Estimates for ideal, clean interfaces

Within surrogate r2SCAN+rVV10, the B$_{27}$-TiB(101)/orthorhombic ThSe$_2$(001) interface (remark: this method failed a lab check: work of separation) is found to have a work of separation (WoS) of 2.37 J/m2. Within surrogate r2SCAN+rVV10, BeO(10$\bar{1}$0) covered by Sr(001) (remark: this method failed a lab check: a work of adhesion's change between two substrates) is found to have an interfacial cleavage energy of 0.61 J/m2. Within surrogate r2SCAN+rVV10, the hexagonal WS$_2$(0001)/cubic AlAs(111)B interface is found to have a work of separation (WoS) of 0.47 J/m2. Within surrogate r2SCAN+rVV10, the cubic Laves phase NdPt$_2$(111)/orthorhombic Ti$_6$Ge$_5$(110) interface is found to have a work of separation (WoS) of 3.25 J/m2. P21/c Co2Al9(001) on P42/nmc HgI2(001) was studied in surrogate r2SCAN+rVV10 (remark: this method failed a lab check: work of separation), where its work of separation (WoS) equals 0.93 J/m2. the cubic CsAu(110)/monoclinic ScTaO$_4$(110) interface was studied in surrogate r2SCAN+rVV10, where its work of separation (WoS) equals 0.58 J/m2. the cubic ZnS(100)/monoclinic Bi$_2$In$_4$S$_9$(001) interface was studied in surrogate r2SCAN+rVV10, where its work of separation (WoS) equals 0.62 J/m2. Within surrogate r2SCAN+rVV10, P6/mmm YGa2(0001) on Fm-3m Pt(100) is found to have a work of separation (WoS) of 4.84 J/m2. Within surrogate r2SCAN+rVV10, the trigonal HfSe$_2$(0001)/zircon-type TaBO$_4$(100) interface is found to have a work of separation (WoS) of 0.29 J/m2. the tetragonal CuAu(101)/WC-type MoP(10$\bar{1}$1) interface was studied in surrogate r2SCAN+rVV10, where its work of separation (WoS) equals 2.84 J/m2. Within surrogate r2SCAN+rVV10, the trigonal La$_2$O$_3$(0001)/cubic KBr(100) interface is found to have a work of separation (WoS) of 0.33 J/m2. the hexagonal MnSb(10$\bar{1}$0)/rhombohedral ZnPtF$_6$(12$\bar{3}$2) interface was studied in surrogate r2SCAN+rVV10 (remark: this method failed a lab check: work of separation), where its work of separation (WoS) equals 1.41 J/m2. the rhombohedral B(10$\bar{1}$1)/rhombohedral GeSb$_2$Te$_4$(0001) interface was studied in surrogate r2SCAN+rVV10, where its work of separation (WoS) equals 1.84 J/m2. Within surrogate r2SCAN+rVV10, the face-centered cubic Ag(111)/tetragonal MnGa(001) interface is found to have a work of separation (WoS) of 2.49 J/m2. Within surrogate r2SCAN+rVV10, the tetragonal Sm$_2$O$_2$Te(101)/hexagonal InN(10$\bar{1}$0) interface is found to have a work of separation (WoS) of 1.28 J/m2. Fd-3m CoCr2O4(100) on I-42d AgGaS2(101) was studied in surrogate r2SCAN+rVV10, where its work of separation (WoS) equals 1.47 J/m2. Within surrogate r2SCAN+rVV10, Ibam Ba2ZnAs2(110) on I-42d CuAlSe2(101) is found to have a work of separation (WoS) of 0.86 J/m2. the trigonal Ni$_2$In$_3$(01$\bar{1}$1)/CsCl-type TlCl(110) interface was studied in surrogate r2SCAN+rVV10 (remark: this method failed a lab check: work of separation), where its work of separation (WoS) equals 0.57 J/m2. Within surrogate r2SCAN+rVV10, the cubic Laves phase YNi$_2$(110)/hexagonal AlN(10$\bar{1}$0) interface (remark: this method failed a lab check: work of separation) is found to have a work of separation (WoS) of 2.64 J/m2. the TaN(10$\bar{1}$1) (P$\bar{6}$2m)/α-Ta(100) interface was studied in surrogate r2SCAN+rVV10, where its work of separation (WoS) equals 3.9 J/m2. Within surrogate r2SCAN+rVV10, the cubic Cu$_3$Au(110)/cubic Nb$_3$Sn(110) interface is found to have a work of separation (WoS) of 4 J/m2. Within surrogate r2SCAN+rVV10, the rhombohedral NaScO$_2$(0001)/hexagonal YCuO$_2$(11$\bar{2}$0) interface is found to have a work of separation (WoS) of 1.18 J/m2. Within surrogate r2SCAN+rVV10, the cubic YMg(110)/tetragonal Rb$_2$HgO$_2$(001) interface (remark: this method failed a lab check: work of separation) is found to have a work of separation (WoS) of 0.34 J/m2. the hexagonal Cr$_2$AlC(10$\bar{1}$0)/rhombohedral Y$_2$C(10$\bar{1}$4) interface was studied in surrogate r2SCAN+rVV10, where its work of separation (WoS) equals 1.95 J/m2. the tetragonal Nb$_4$N$_5$(100)/SnSe(100) (Pnma) interface was studied in surrogate r2SCAN+rVV10 (remark: this method failed a lab check: work of separation), where its work of separation (WoS) equals 0.89 J/m2. Within surrogate r2SCAN+rVV10, the pyrite-type CuS$_2$(100)/tetragonal VNi$_3$(001) interface is found to have a work of separation (WoS) of 3.85 J/m2. Within surrogate r2SCAN+rVV10, the tetragonal SnO(001)/orthorhombic Bi$_2$SiO$_5$(100) interface is found to have a work of separation (WoS) of 0.51 J/m2. Within surrogate r2SCAN+rVV10, the cubic NbO(100)/bcc Na(111) interface is found to have a work of separation (WoS) of 1.29 J/m2. the face-centered cubic Ag(111)/cubic TbHg(100) interface was studied in surrogate r2SCAN+rVV10, where its work of separation (WoS) equals 2.28 J/m2. Within surrogate r2SCAN+rVV10, the cubic Mo$_3$Ge(110)/cubic Pd$_3$Sn(111) interface is found to have a work of separation (WoS) of 3.73 J/m2. R-3m RbNdS2(0001) on Fm-3m Li2Se(111) was studied in surrogate r2SCAN+rVV10, where its work of separation (WoS) equals 0.28 J/m2. Within surrogate r2SCAN+rVV10, NbSi$_2$(0001) covered by Mo(110) (remark: this method has passed no lab check, and failed one on pairs that react) is found to have an interfacial cleavage energy of 4.68 J/m2.